Estimates from a network trained on simulations for real and hypothetical materials (not simulated directly):

ML-r2SCAN run on Al8In4P9N3 [P-4m2], (112) surface finished: ionisation energy = 5.45 eV
ML-r²SCAN+rVV10 run on K2GdGaS4 [P2/m] finished: estimated VBM–CBM gap = 1.46 eV
ML-r²SCAN+U run on Bi3FeS7 [Ama2, orthorhombic] finished: high-frequency dielectric constant ε_∞ = 12.5
ML-r²SCAN+rVV10 run on BiFeO3(11-20) on a rhombohedral Al2O3(0001) substrate (remark: this method failed a lab check) finished: W_sep = 2.07 J m-2
ML-r²SCAN+rVV10 run on Sb5Br8 [Immm, orthorhombic] finished: incompressibility = 14.1 GPa
ML-r²SCAN+rVV10 run on hexagonal CdSe(0001)A on a MgTa2O6(100) substrate (remark: this method failed a lab check) finished: W_sep = 0.58 J m-2
ML-r2SCAN run on Ga2Ni2BTe4Pd4Pt4 [P4/mmm] finished: ω_p = 3.09 eV
an ML model of a dielectric-dependent hybrid with spin–orbit coupling run on La0.5Bi0.5GaO3/BiGaO3 interface, coherently strained to (001)-oriented SrTiO3 (remark: this method failed a lab check) finished: electron barrier from La0.5Bi0.5GaO3 into BiGaO3 = -0.57 eV
ML-r²SCAN and r²SCAN+rVV10 run on Ca2ZnTeSe2 [Cmc21] finished: ε_s = 9.6
ML-HSE06 run on AgGaO2 [R-3m, rhombohedral], point defect H(i) (remark: further charges may be stable) finished: (1+/0) CTL above the VBM = 2.01 eV
ML-r2SCAN run on SrLaHf4In2Ni8B4 [P-42m, tetragonal] finished: G = 56 GPa
ML-r2SCAN run on KCaP3O9 [P-43n, cubic] (remark: without LO-TO splitting) finished: highest-frequency Γ mode without LO–TO splitting = 1291 cm^-1
ML-r2SCAN run on Ga2Nb3HS6 [P-3c1, trigonal], point defect Va(S)^0, sulfur-rich environment finished: defect formation energy = 3.18 eV
ML-r2SCAN run on CaIrF6 [P21/c] finished: average electron effective mass = 25.1 m₀
ML-r2SCAN run on VPd2C [P2_1/c, monoclinic], C_Pd + Pd_C antisite pair, charge: 0 finished: E_f (close antisite pair) = 4.34 eV
ML-r2SCAN run on Hf7Si [Pnma], (201) surface finished: surface energy σ = 2.03 J m-2
ML-r²SCAN+rVV10 run on Zr3Te(110) on a Ge2ON2(110) substrate (remark: this method failed a lab check) finished: W_sep = 4.09 J m-2
ML-r2SCAN run on Ce5Pt2Sb [I4/mcm, tetragonal] finished: G = 20.9 GPa
ML-r2SCAN run on Zr6Zn3Ni2Ru4Au3 [P1, triclinic] finished: G = 56 GPa
ML-r2SCAN run on SiO2/HfO2 (amorphous, oxide dipole layer with Po/P = 50/50) (remark: a learned potential made the glass; this method failed a lab check; the HfO2 is largely crystalline) finished: threshold voltage shift = -1.024 V
ML-r2SCAN run on Hf3GeC2 (0001) surface [P6_3/mmc, hexagonal] finished: ΔE_CO* (r2SCAN) = -3.22 eV
ML-r2SCAN run on ThMo2O6 [Pnma], Mo and Th on each other's sites, charge: 0 finished: E_f (close antisite pair) = 2.56 eV
ML-r2SCAN run on BaSrIn2Se5 [Cmcm], (010) surface finished: surface energy σ = 0.37 J m-2
ML-HSE06 run on Hg3GaO4 [P-1, triclinic] finished: estimated VBM–CBM gap = 1.96 eV